A fitted model's guesses for materials that may not exist:

tetragonal RbTlCeF$_6$(100) surface in P4$_2$nm, from the bulk band edges | ML-DFT (r2SCAN) | E$_{vac}$ − E$_{CBM}$: 4.82 eV
monoclinic BaAgGe$_3$F$_{13}$ in C2/c | ML-DFT (r2SCAN) | elastic tensor component C$_{13}$: 19 GPa